Estimated by a model fitted to DFT

Task: estimate the estimated HSE06 result for a complex of Cd in place of one In atom and La at an In site in zinc-blende InP.
Answer: neutral binding energy 0.14 eV

Task: estimate the surrogate HSE06 result for a Re_Zr substitution next to an O_i interstitial in Hf0.5Zr0.5O2 in hafnia's polar orthorhombic form, with Hf and Zr in alternate (001) planes.
Answer: pair binding energy at total charge -4 -0.1 eV

Task: estimate the ML-predicted HSE06 result for the As_O-Zr_Al complex in α-Al2O3.
Answer: binding energy (positive if they attract) (As_O(+5) + Zr_Al(+1) → As_O–Zr_Al(+6)) -1.54 eV

Task: estimate the ML-r2SCAN result for W migration by the interstitial mechanism in LaAlO3 in R-3c (rhombohedral, charge +6).
Answer: hopping barrier for long-range diffusion 3.69 eV

Q: What does estimated r2SCAN give for N substituting C and migrating via a C vacancy [0] in SiC in P63mc (4H)?
A: The activation energy for migration is 3.75 eV.

Task: estimate the ML-estimated HSE06 result for the nearest-neighbour configuration of Mo at a site normally held by In and Mo at a site normally held by In in bixbyite In2O3 in Ia-3.
Answer: binding energy (positive if they attract) (Mo_In(+2) + Mo_In(+3) → Mo_In–Mo_In(+5)) -1.89 eV

Task: estimate the ML-predicted HSE06 result for the Au interstitial, q = -1 in GaSb (zinc-blende).
Answer: rate-limiting migration barrier 0.76 eV

Task: estimate the surrogate HSE06 result for Mg on Zn's site next to Ni on Zn's site in wurtzite ZnO in P63mc.
Answer: energy gain upon Mg_Zn(0) + Ni_Zn(+2) → Mg_Zn–Ni_Zn(+2) -0.07 eV

Q: What does estimated HSE06 give for an extra N atom between lattice sites in the first coordination shell of an extra Fe atom between lattice sites in monoclinic HfO2 in P21/c (remark: shallow levels aren't counted)?
A: The (+5/+4) level measured from the valence band maximum is 1.22 eV.

Task: estimate the ML-predicted r2SCAN result for Se substituting Au and migrating via a Au vacancy in Au (fcc).
Answer: energy barrier for diffusion (excluding formation) 0.67 eV

Task: estimate the ML-estimated HSE06 result for Mn replacing a Ti atom paired with substitutional Se on the O sublattice in rutile TiO2.
Answer: energy gain upon Mn_Ti(0) + Se_O(+2) → Mn_Ti–Se_O(+2) 0.28 eV

Task: estimate the surrogate HSE06 result for fluorine at an oxygen site next to tungsten replacing a tin atom in cassiterite (SnO2) (remark: shallow levels aren't counted).
Answer: transition level for +3/+2 relative to the VBM 1.83 eV

Q: What does ML-predicted HSE06 give for interstitial K beside Lu at a B site in hexagonal BN (remark: shallow levels aren't counted)?
A: The 0/-1 ionization level above the VBM is 5.07 eV.

Task: estimate the ML-estimated r2SCAN result for the Al_C-V_C pair in TaC (rock-salt).
Answer: long-range migration barrier 4.14 eV

Task: estimate the ML-HSE06 result for Si on Ga's site next to interstitial Be in wurtzite GaN.
Answer: binding energy at E_F = the valence band's top -0.97 eV

Q: What does estimated HSE06 give for substitutional gallium on the zirconium sublattice next to molybdenum at a zirconium site in monoclinic ZrO2?
A: The neutral-state association energy is 2.87 eV.

Task: estimate the ML-estimated r2SCAN result for Br_i(+1) in GeO2 in P42/mnm (rutile).
Answer: energy barrier for diffusion (excluding formation) 0.64 eV

Q: What does ML-predicted HSE06 give for the Cl_Ge-Pd_Ge pair in germanium (remark: shallow levels aren't counted)?
A: The thermodynamic +1/0 level above the valence band is 0.56 eV.

Task: estimate the estimated HSE06 result for As on Si's site next to interstitial Mn in beta-Si3N4 in P63/m.
Answer: equilibrium binding energy at the conduction band's bottom 0.83 eV

Q: What does estimated HSE06 give for a vacant Zn site beside O substituting for Ga in crystalline InGaZnO4, with Ga and Zn ordered in rows?
A: The binding energy (positive if they attract) (O_Ga(+1) + v_Zn(0) → O_Ga–v_Zn(+1)) is 1.07 eV.

Task: estimate the surrogate HSE06 result for a Ga_Mg substitution next to Sc on the Mg site in rock-salt MgO (remark: shallow levels aren't counted).
Answer: transition level below conduction band (+2/0) 1.4 eV

Q: What does ML-HSE06 give for the nearest-neighbour pair of a vacancy on the Ca sublattice and the Be_Ca substitutional defect in fluorite CaF2?
A: The binding energy for Be_Ca(-2) + v_Ca(-2) → Be_Ca–v_Ca(-4) is -0.98 eV.

Task: estimate the estimated HSE06 result for a vacancy of Al next to interstitial N in wurtzite AlN in P63mc.
Answer: binding energy for all-neutral constituents 4.38 eV

Q: What does surrogate HSE06 give for the first-neighbour pair formed by Cl at a site normally held by C and an extra C atom between lattice sites in C in Fd-3m?
A: The stabilization energy of the pair in Cl_C(+1) + C_i(0) → Cl_C–C_i(+1) is 5.91 eV.

Task: estimate the ML-estimated HSE06 result for Ge on the Zr sublattice with interstitial Na as its nearest neighbour in zircon, ZrSiO4.
Answer: binding energy of the complex formed via Ge_Zr(-2) + Na_i(+1) → Ge_Zr–Na_i(-1) 1.39 eV

Task: estimate the surrogate r2SCAN result for O_Ni–V_Ni pair in NiSi in Pnma (orthorhombic).
Answer: migration barrier 2.12 eV

Task: estimate the ML-estimated HSE06 result for P on O's site next to Te on O's site in Si2N2O in Cmc21.
Answer: reaction energy gain for P_O(-1) + Te_O(0) → P_O–Te_O(-1) 0.31 eV

Task: estimate the ML-HSE06 result for a single Fe interstitial immediately neighbouring one Mn atom in an interstitial position in diamond cubic Si in Fd-3m.
Answer: binding energy (positive if they attract) (between neutral defects) 0.57 eV

Q: What does ML-HSE06 give for a complex of Sn replacing a Mo atom and a N atom at an interstitial site in 2H-MoS2 in P63/mmc?
A: The binding energy for Sn_Mo(-1) + N_i(0) → Sn_Mo–N_i(-1) is 1.14 eV.

Task: estimate the ML-predicted r2SCAN result for Ag in interstitial configuration with charge +2 in HfSiO4 in I41/amd (zircon-type).
Answer: long-range migration barrier 0.29 eV

Q: What does ML-estimated HSE06 give for C substituting for W and La at a site normally held by W on neighbouring sites in 2H-WS2 in P63/mmc?
A: The binding energy (attraction positive) for C_W(0) + La_W(-1) → C_W–La_W(-1) is 1.43 eV.

Task: estimate the surrogate HSE06 result for an extra, interstitial Co atom beside a Be atom at an interstitial site in A-type La2O3.
Answer: energy released by the reaction Be_i(0) + Co_i(+1) → Be_i–Co_i(+1) 0.32 eV